Values estimated by a neural network for materials that may not exist (not first-principles results)

With ML-r2SCAN, we obtain for hexagonal Sc<sub>6</sub>Si<sub>4</sub>Ag<sub>6</sub>PdPt [P-62m, No. 189] a reflectance (dip in reflectance) of 44.2 %.

With ML-r2SCAN, we obtain for hexagonal AuNbV<sub>2</sub> [P6<sub>3</sub>/mmc, No. 194] a reflectance (dip in reflectance) of 55.8 %.

Calculations on La2Tl10CuSi2N4 [P3m1] with ML-r2SCAN yield a reflectance (dip in reflectance) of 45.6 %.

With ML-r2SCAN, we obtain for monoclinic Y<sub>6</sub>Al<sub>2</sub>Pd<sub>8</sub>RhSe<sub>6</sub> [C2/m, No. 12] a reflectance (dip in reflectance) of 36.5 %.

Calculations on YMg4Ir5 [P4/mmm] with ML-r2SCAN yield a reflectance (dip in reflectance) of 47.5 %.

Calculations on monoclinic Sc<sub>3</sub>SeS<sub>3</sub> [Cm, No. 8] with ML-r2SCAN yield a reflectance (dip in reflectance) of 11.5 %.

With ML-r2SCAN, we obtain for orthorhombic Mg<sub>3</sub>Pt<sub>2</sub>Ag<sub>3</sub> [Cmcm, No. 63] a reflectance (dip in reflectance) of 51.2 %.

Calculations on cubic Sc<sub>2</sub>CuAu [Fm-3m, No. 225] with ML-r2SCAN yield a reflectance (dip in reflectance) of 25.6 %.

With ML-r2SCAN, we obtain for cubic Ba<sub>2</sub>CuGa [Fm-3m, No. 225] a reflectance (dip in reflectance) of 45.0 %.

Calculations on Sr6La3Ge3Bi3Pt5 [Cmmm] with ML-r2SCAN+rVV10 yield a reflectance (dip in reflectance) of 37.7 %.

Calculations on orthorhombic Ti<sub>6</sub>AgRh<sub>5</sub> [Immm, No. 71] with ML-r2SCAN yield a reflectance (dip in reflectance) of 43.7 %.

Calculations on orthorhombic HoCoSi<sub>2</sub> [Cmcm, No. 63] with ML-r2SCAN yield a reflectance (dip in reflectance) of 37.9 %.

With ML-r2SCAN, we obtain for orthorhombic YZn<sub>5</sub>Rh<sub>2</sub> [Immm, No. 71] a reflectance (dip in reflectance) of 50.1 %.

Calculations on Ca2RhZn [P63/mmc] with ML-r2SCAN+rVV10 yield a reflectance (dip in reflectance) of 48.2 %.

Calculations on rhombohedral Y<sub>15</sub>In<sub>5</sub>Pd<sub>8</sub>Rh<sub>12</sub> [R-3m, No. 166] with ML-r2SCAN yield a reflectance (dip in reflectance) of 43.3 %.

Calculations on orthorhombic Ca<sub>2</sub>Co<sub>2</sub>Sn<sub>3</sub> [Cmcm, No. 63] with ML-r2SCAN yield a reflectance (dip in reflectance) of 44.0 %.

Calculations on orthorhombic LaNb<sub>6</sub>In<sub>3</sub>IrRu<sub>5</sub> [Amm2, No. 38] with ML-r2SCAN yield a reflectance (dip in reflectance) of 54.1 %.

With ML-r2SCAN, we obtain for tetragonal Ca<sub>5</sub>Au<sub>4</sub>Si [P4/mmm, No. 123] a reflectance (dip in reflectance) of 32.3 %.

With ML-r2SCAN, we obtain for Y8Al4Co3RuRh4 [Imm2] a reflectance (dip in reflectance) of 49.7 %.

With ML-r2SCAN, we obtain for orthorhombic Mo<sub>6</sub>Pd<sub>5</sub> [Immm, No. 71] a reflectance (dip in reflectance) of 60.1 %.

With ML-r2SCAN, we obtain for tetragonal La<sub>2</sub>Ni<sub>4</sub>MgP<sub>3</sub> [P-4m2, No. 115] a reflectance (dip in reflectance) of 40.0 %.

With ML-r2SCAN, we obtain for monoclinic Pd<sub>6</sub>Au<sub>3</sub>Ga [P2<sub>1</sub>/m, No. 11] a reflectance (dip in reflectance) of 52.6 %.

With ML-r2SCAN, we obtain for cubic RuPtMn [F-43m, No. 216] a reflectance (dip in reflectance) of 60.6 %.

Calculations on trigonal AcCoRuO<sub>6</sub> [P312, No. 149] with ML-r2SCAN+U yield a reflectance (dip in reflectance) of 20.5 %.

Calculations on Ca2Pt3Al5 [Ibam] with ML-r2SCAN yield a reflectance (dip in reflectance) of 39.7 %.

With ML-r2SCAN, we obtain for trigonal Mg<sub>6</sub>IrAg<sub>2</sub> [P-3m1, No. 164] a reflectance (dip in reflectance) of 66.7 %.

With ML-r2SCAN, we obtain for monoclinic Y<sub>6</sub>CO<sub>2</sub>S<sub>3</sub> [C2/m, No. 12] a reflectance (dip in reflectance) of 11.1 %.

With ML-r2SCAN, we obtain for orthorhombic Mg<sub>6</sub>AgMn<sub>5</sub> [Cmmm, No. 65] a reflectance (dip in reflectance) of 55.5 %.

Calculations on Nb2VAuN [P4/mmm] with ML-r2SCAN yield a reflectance (dip in reflectance) of 51.8 %.

Calculations on YMg4Mn12Fe3Au12 [I4/mmm] with ML-r2SCAN yield a reflectance (dip in reflectance) of 49.7 %.

Calculations on GdPdTl [P-62m] with ML-r2SCAN yield a reflectance (dip in reflectance) of 44.7 %.

Calculations on tetragonal Sr<sub>2</sub>RuIrBi<sub>4</sub> [P4mm, No. 99] with ML-r2SCAN yield a reflectance (dip in reflectance) of 38.6 %.